Surrogate-model predictions for materials that may not exist (not first-principles results).

According to ML-r2SCAN, Zr6FeAl2 on 4H-SiC(000-1) has an interfacial energy of 1.1 J m⁻².
At the ML-r2SCAN level, a (100)-oriented surface of PbRu3O7 [P2_1/m, No. 11] shows an ionization energy of 4.2 eV.
According to ML-r2SCAN+U+rVV10, the (100) surface of MnPtBr4 [P42/mcm] has a surface energy per unit area of 0.2 J m⁻².
At the ML-r2SCAN and r2SCAN+rVV10 level, K3DyCl6 [P2_1/c, No. 14] shows an ε_inf of 2.5.
At the ML-HSE06+SOC level, the Ga0.0625Al0.9375As/Al0.0625Ga0.9375As0.75P0.25 heterojunction, coherently strained to (001)-oriented GaAs (remark: this method failed a lab check) shows a valence-band edge of Al0.9375Ga0.0625As above that of Al0.0625Ga0.9375As0.75P0.25 of -0.4 eV.
According to an ML model of a dielectric-dependent hybrid+SOC, the SrHfO3/Ca0.5Sr0.5HfO3 heterojunction, coherently strained to (001)-oriented BaSnO3 (remark: this method failed a lab check) has a valence-band edge of SrHfO3 above that of Sr0.5Ca0.5HfO3 of 0.0 eV.
According to ML-r2SCAN+rVV10, the Zn(0001)/ML α-In2Se3 (tetrahedral In down) junction has an ideal work of separation (unrelaxed) of 0.3 J m⁻².
According to ML-HSE06, Cs2NHSe2O6 [C2/c] has an ε_inf of 2.6.
According to ML-r2SCAN+rVV10, the 1T-TaSe2/ML HfSe2 junction has an ideal work of separation (unrelaxed) of 0.3 J m⁻².
At the ML-r2SCAN on a learned potential's paths level, vacancy-mediated Ag self-diffusion in Ag2CdSiSe4 [Pmn2_1, No. 31] (ion charge: 1, path: the easiest) shows a migration energy ΔEm of 0.5 eV.
According to ML-r2SCAN, FrFe3TiSe4 [Pmmm] has an electronic dielectric permittivity εel (r2SCAN meta-GGA) of 9.
At the ML-r2SCAN+rVV10 level, amorphous B62Ba21La17 oxynitride with 38% N (remark: a learned potential made the glass) shows a per-atom formation energy of -2.3 eV per atom.
According to ML-r2SCAN+rVV10 with HSE06 band edges, Fm-3m NiSi2(111)/P6_3mc InN(10-10) (remark: this method failed a lab check) has an electron barrier height of -0.8 eV.
According to ML-r2SCAN+rVV10, Ga(010) on SrF2(111) (remark: this method failed a lab check) has a work of separation of 0.3 J m⁻².
According to an ML model of a dielectric-dependent hybrid+SOC, the Sr0.5Pb0.5Zr0.75Ti0.25O3/Na0.5K0.5SbO3 heterojunction, coherently strained to (001)-oriented BaZrO3 (remark: this method failed a lab check) has a conduction-band edge of K0.5Na0.5SbO3 above that of Sr0.5Pb0.5Zr0.75Ti0.25O3 of -2.8 eV.
At the ML-r2SCAN with HSE06's shift level, amorphous Si47As53 (remark: a learned potential made the glass; this method failed a lab check) shows a predicted Tauc optical gap of 1.4 eV.